Formula, Space group, System, Method, Remark, VBM depth below vacuum [eV]
GaAlSe₃, "P6₁, #169", (112̄0) facet, ML-r2SCAN+rVV10, -, 6.1
K₃Nd(PO₄)₂, "P3̄m1, #164", (0001) facet, ML-DFT (r2SCAN), 4f levels left out, 5.5
Ag3PSe4, I-42m, (001) surface, ML-r2SCAN+rVV10, -, 5.3
Na6MnTe4, P63mc, (10-10) surface, ML-DFT (r2SCAN), -, 3.8
GdCuCr₄S₈, "F4̄3m, #216", (110) facet, ML-DFT (r2SCAN), -, 5.3
RbAlTe₂, "P4/mbm, #127", (100) facet, ML-r2SCAN+rVV10, -, 5.4
ordered Ba₀.₅Ca₀.₅Dy₂O₄, "Pmc2₁, #26", (010) facet, ML-DFT (r2SCAN), 4f levels left out, 5.1
Pb₄Li₂O₉, "P6₃/m, #176", (0001) facet, ML-DFT (r2SCAN), -, 6.9
BiAlF₆, "R3̄, #148", (011̄2) facet, ML-DFT (r2SCAN), -, 8.9
Sm₄Si₂TeSeO₈, "Cmc2₁, #36", (112) facet, ML-DFT (r2SCAN), 4f levels left out, 5.0
CdGa4As4O, R3m, (11-20) surface, ML-r2SCAN+rVV10, -, 5.3
C₄H₁₆Br₆N₂Sn, "Pnnm, #58", (201) facet, ML-r2SCAN+rVV10, -, 6.3
Cs₄Zn₇Sn₆Sb₁₀, "R3c, #161", (112̄3) facet, ML-DFT (r2SCAN), -, 3.8
Ge2C3H6, R-3c, (10-14) surface, ML-DFT (r2SCAN), -, 5.1
NaTaS₃, "C2/c, #15", (201) facet, ML-DFT (r2SCAN), -, 6.1
Y₆Te₇W₃O₃₂, "C2/c, #15", (011) facet, ML-DFT (r2SCAN), -, 6.6
As₂PdSeS, "P2₁/c, #14", (010) facet, ML-r2SCAN+rVV10, -, 5.4
CeHf₂N₄, "Pnma, #62", (001) facet, ML-DFT (r2SCAN), -, 4.5
Tl₄BaTe₃, "I4/mcm, #140", (101) facet, ML-DFT (r2SCAN), -, 4.3
NiZrBr₆, "P3̄1c, #163", (0001) facet, ML-r2SCAN+rVV10, -, 7.1
LaHS, "P6̄m2, #187", (101̄1) facet, ML-DFT (r2SCAN), -, 5.1
K₃Sc₃NpS₈, "R3̄m, #166", (0001) facet, ML-r2SCAN+rVV10, -, 1.7
AgAlI₄, "Pnma, #62", (100) facet, ML-r2SCAN+D4, -, 6.4
GaP5, Pna21, (010) surface, ML-r2SCAN+rVV10, -, 5.2